Estimates for ideal, clean interfaces

We ran estimated r²SCAN+rVV10 on Cmcm SrSn(010) on I4/mmm TiGa3(101) and found that its ideal work of separation is 1.24 J m⁻². We ran estimated r²SCAN+rVV10 on monoclinic AlNbO4(20-1)/cubic Ar(111) and found that its ideal work of separation is 0.18 J m⁻². When cubic Rh2P(111)/cubic ZnS(111)A is calculated with estimated r²SCAN+rVV10 (remark: this method failed a lab check: work of separation), the ideal work of separation is 1.46 J m⁻². We ran estimated r²SCAN+rVV10 on Pm-3m Pd3Sn(110) on R3m NiS(02-21) and found that its ideal work of separation is 2.22 J m⁻². We ran estimated r²SCAN+rVV10 on cubic Cu(100)/monoclinic LuNbO4(110) (remark: this method failed a lab check: work of separation) and found that its ideal work of separation is 1.01 J m⁻². We ran estimated r²SCAN+rVV10 on cubic Ni3Si(100)/cubic LaN(100) (remark: this method failed a lab check: work of separation) and found that its ideal work of separation is 2.35 J m⁻². When Be(0001) on an YTaO4(010) substrate is calculated with estimated r²SCAN+rVV10 (remark: this method failed a lab check: a work of adhesion's change between two substrates), the ideal work of separation is 0.7 J m⁻². We ran estimated r²SCAN+rVV10 on trigonal HfTe2(0001)/cubic C(110) (remark: this method failed a lab check: work of separation) and found that its ideal work of separation is 0.51 J m⁻². When cubic V(110)/tetragonal Rb2HgO2(001) is calculated with estimated r²SCAN+rVV10 (remark: this method failed a lab check: work of separation), the ideal work of separation is 0.27 J m⁻². We ran estimated r²SCAN+rVV10 on orthorhombic CuSe2(010)/hexagonal Co(0001) and found that its ideal work of separation is 2.32 J m⁻². When cubic TiC(100)/orthorhombic TaNi3(010) is calculated with estimated r²SCAN+rVV10, the ideal work of separation is 4.59 J m⁻². We ran estimated r²SCAN+rVV10 on cubic Ti3AlC(100)/cubic GaAs(110) (remark: this method failed a lab check: work of separation) and found that its ideal work of separation is 1.88 J m⁻². We ran estimated r²SCAN+rVV10 on Tl(0001) on a Si-terminated RuSi(111) substrate (remark: this method has passed no lab check, and failed one on pairs that react) and found that its ideal work of separation is 1.34 J m⁻². We ran estimated r²SCAN+rVV10 on cubic YSe(100)/cubic ZnSe(100) (remark: this method failed a lab check: work of separation) and found that its ideal work of separation is 1.01 J m⁻². When tetragonal Ti5Se4(110)/cubic Pt(100) is calculated with estimated r²SCAN+rVV10, the ideal work of separation is 2.78 J m⁻². When Pnma LaScO3(001) on Fm-3m NaBr(110) is calculated with estimated r²SCAN+rVV10, the ideal work of separation is 1 J m⁻². We ran estimated r²SCAN+rVV10 on orthorhombic Nb5B6(010)/orthorhombic ZnSiN2(010) (remark: this method failed a lab check: work of separation) and found that its ideal work of separation is 3.01 J m⁻². When W(110) (Pm-3n)/orthorhombic Mo2C(010) is calculated with estimated r²SCAN+rVV10, the ideal work of separation is 5.52 J m⁻². When cubic PdSb2(100)/rhombohedral NaRhO2(10-14) is calculated with estimated r²SCAN+rVV10 (remark: this method failed a lab check: work of separation), the ideal work of separation is 1.07 J m⁻². When cubic ScSb(100)/rhombohedral PtTe(0001) is calculated with estimated r²SCAN+rVV10, the ideal work of separation is 0.53 J m⁻². When Ce(001) on a NbB(010) substrate is calculated with estimated r²SCAN+rVV10 (remark: this method has passed no lab check, and failed one on pairs that react), the ideal work of separation is 3.52 J m⁻². When orthorhombic BaCu2S2(101)/tetragonal BaTe3(100) is calculated with estimated r²SCAN+rVV10, the ideal work of separation is 0.56 J m⁻². When orthorhombic Cr3C2(001)/cubic VRh3(100) is calculated with estimated r²SCAN+rVV10, the ideal work of separation is 5.84 J m⁻². When P63/mmc Mg(10-10) on P-3m1 SrMg2N2(0001) is calculated with estimated r²SCAN+rVV10 (remark: this method failed a lab check: work of separation), the ideal work of separation is 0.94 J m⁻². We ran estimated r²SCAN+rVV10 on Pnma Ni2Ge(001) on Fm-3m NaCl(100) (remark: this method failed a lab check: work of separation) and found that its ideal work of separation is 0.8 J m⁻². When tetragonal NbGa3(101)/trigonal SrZn2As2(0001) is calculated with estimated r²SCAN+rVV10 (remark: this method failed a lab check: work of separation), the ideal work of separation is 1.68 J m⁻². When tetragonal ZrO2(001)/tetragonal AuBr(001) is calculated with estimated r²SCAN+rVV10, the ideal work of separation is 0.23 J m⁻². We ran estimated r²SCAN+rVV10 on Zn(0001) on MoO2(−101) (tugarinovite structure) (remark: this method has passed no lab check, and failed one on pairs that react) and found that its ideal work of separation is 0.77 J m⁻². When hexagonal MoC(10-10)/orthorhombic LaAsTe(001) is calculated with estimated r²SCAN+rVV10 (remark: this method failed a lab check: work of separation), the ideal work of separation is 1.57 J m⁻². We ran estimated r²SCAN+rVV10 on tetragonal Co2B(101)/rhombohedral Ba2NF(10-14) (remark: this method failed a lab check: work of separation) and found that its ideal work of separation is 1.78 J m⁻². When cubic Ni(100)/rhombohedral NiCl2(0001) is calculated with estimated r²SCAN+rVV10 (remark: this method failed a lab check: work of separation), the ideal work of separation is 0.37 J m⁻². We ran estimated r²SCAN+rVV10 on P63/m Nb3Se4(10-10) on R-3m KTbS2(0001) (remark: this method failed a lab check: work of separation) and found that its ideal work of separation is 0.37 J m⁻².